# Neural-network predictions for real and hypothetical materials (not calculations)

Calculations on Li6TlGe8Br24 (space group C2, #5) with ML-HSEsol yield an estimated band gap of 1.9 eV.

Calculations on Pt3Sn(111) on CaF2(110) (fluorite structure) with ML-r²SCAN+rVV10 with HSE06 band edges yield an electron barrier of 4.9 eV.

With ML-DFT-r2SCAN, we obtain for YbCdGeSe2S2 (space group P6_3/m, #176) a bulk modulus of 36 GPa.

With ML-r²SCAN+rVV10 with HSE06 band edges, we obtain for ScPO4(100) (zircon type) covered by Ga(010) an electron barrier of 2.0 eV.

With ML-DFT-r2SCAN, we obtain for the (10-10) surface of SmTaN2 (space group P63/mmc) a surface energy of 1.9 J/m².

With ML-DFT-r2SCAN, we obtain for Fe6TeO12 (space group R-3, #148) (remark: without LO-TO splitting) a top optical phonon of 741 cm⁻¹.

With ML-r²SCANh, we obtain for RaTa2O6 (space group Pmma, #51) an estimated band gap of 3.9 eV.

With ML-HSE06 + SOC, we obtain for In0.0625Al0.625Ga0.3125As/In0.25Ga0.75As on GaAs(001) (remark: this method failed a lab check) an electron barrier from the first layer into the second of -0.5 eV.